Machine-learning estimates, not calculations

compound	space group	case	theory	remark	result
tetragonal zirconium(IV) oxide	-	diffusion of interstitial As, charge state +5	estimated HSE06 hybrid DFT	-	migration barrier 2.65 eV
diamond cubic Si	Fd-3m	interstitial Cu next to interstitial O	ML-estimated HSE06 hybrid DFT	-	binding energy for neutral defects (> 0 is attractive) 0.24 eV
rhombohedral lithium metatantalate	-	diffusion of interstitial Fe, charge state 0	surrogate r2SCAN meta-GGA	-	migration barrier 0.85 eV
2H-tungsten(IV) selenide	-	substitutional Si on the W site paired with N at an interstitial site	ML-estimated HSE06 hybrid DFT	-	binding energy for E_F = E_v + E_g/2 (> 0 is attractive) 1.79 eV
gallium monoarsenide	-	substitutional C on the As site paired with substitutional Na on the Ga site	surrogate HSE06 hybrid DFT	-	binding energy for (C_As-Na_Ga) (q = -2) formed from C_As (q = -1) + Na_Ga (q = -1) (> 0 is attractive) 0.09 eV
hexagonal boron nitride	-	substitutional Ge on the B site paired with H at an interstitial site	ML-HSE06 hybrid DFT	shallow levels aren't counted	(0/2-) CTL above the VBM 5.13 eV
m-hafnium(IV) oxide	-	substitutional La on the Hf site paired with Ni at an interstitial site	ML-predicted HSE06 hybrid DFT	-	binding energy for (La_Hf-Ni_i) (q = -1) formed from La_Hf (q = -1) + Ni_i (q = 0) (> 0 is attractive) 0.35 eV
alpha-aluminum(III) oxide	R-3c	substitutional Li on the Al site paired with substitutional Sn on the Al site	ML-estimated HSE06 hybrid DFT	-	binding energy for (Li_Al-Sn_Al) (q = 0) formed from Li_Al (q = -1) + Sn_Al (q = +1) (> 0 is attractive) 0.8 eV
wurtzite ZnO	P63mc	Na on Zn's site next to Na on Zn's site	ML-HSE06 hybrid DFT	shallow levels aren't counted	(-/2-) CTL above the VBM 0.49 eV
α-quartz silicon(IV) oxide	P3221	substitutional Mg on the Si site paired with Be at an interstitial site	surrogate HSE06 hybrid DFT	-	binding energy for (Mg_Si-Be_i) (q = +1) formed from Mg_Si (q = -1) + Be_i (q = +2) (> 0 is attractive) 3.82 eV
HfZrO4	Pc	Na on Zr's site next to Se on O's site, an ordered alloy	ML-estimated HSE06 hybrid DFT	-	binding energy for neutral defects (> 0 is attractive) 3.39 eV
gallium mononitride	-	substitutional S on the N site paired with Be at an interstitial site	surrogate HSE06 hybrid DFT	-	binding energy for neutral defects (> 0 is attractive) -0.38 eV
beta-gallium sesquioxide	-	substitutional S on the O site paired with Mn at an interstitial site	ML-predicted HSE06 hybrid DFT	-	binding energy for (S_O-Mn_i) (q = 0) formed from S_O (q = 0) + Mn_i (q = 0) (> 0 is attractive) 0.01 eV
hexagonal La2O3	P-3m1	Re on La's site next to a vacancy of La	ML-estimated HSE06 hybrid DFT	-	binding energy for (Re_La-V_La) (q = -5) formed from Re_La (q = -2) + V_La (q = -3) (> 0 is attractive) -0.43 eV
tetragonal strontium titanium trioxide	-	vacancy-mediated F diffusion on the O sublattice, charge state +1	estimated r2SCAN meta-GGA	-	migration barrier 1.86 eV
Si2N2O	Cmc21	Ag on Si's site next to a vacancy of N	ML-HSE06 hybrid DFT	-	binding energy for (Ag_Si-V_N) (q = +2) formed from Ag_Si (q = +1) + V_N (q = +1) (> 0 is attractive) 3.73 eV
gallium(III) antimonide	-	substitutional N on the Sb site paired with Fe at an interstitial site	ML-predicted HSE06 hybrid DFT	-	binding energy for neutral defects (> 0 is attractive) 0.17 eV
4H-carborundum	-	Si vacancy paired with Fe at an interstitial site	estimated HSE06 hybrid DFT	-	binding energy for E_F = E_v + E_g/2 (> 0 is attractive) 3.58 eV
bixbyite In2O3	Ia-3	Al on In's site next to Br on O's site	estimated HSE06 hybrid DFT	-	binding energy for (Al_In-Br_O) (q = +1) formed from Al_In (q = 0) + Br_O (q = +1) (> 0 is attractive) 0.45 eV
bixbyite yttrium sesquioxide	-	vacancy-mediated Cl diffusion on the O sublattice, charge state -1	ML-r2SCAN meta-GGA	-	migration barrier 2.93 eV
rutile titanium(IV) oxide	-	substitutional Te on the O site paired with a Ti vacancy	surrogate HSE06 hybrid DFT	-	binding energy for E_F = E_v + E_g/2 (> 0 is attractive) 0.06 eV
ZnTe	F-43m	Si migration by the interstitial mechanism, zinc-blende, charge +2	ML-estimated HSE06 hybrid DFT	-	migration barrier 0.78 eV
zinc-blende boron monoarsenide	-	diffusion of interstitial Zr, charge state +2	ML-estimated r2SCAN meta-GGA	-	migration barrier 2.47 eV
diamond-cubic carbon	-	vacancy-mediated Cu diffusion on the C sublattice, charge state +1	ML-predicted r2SCAN meta-GGA	-	migration barrier 6.79 eV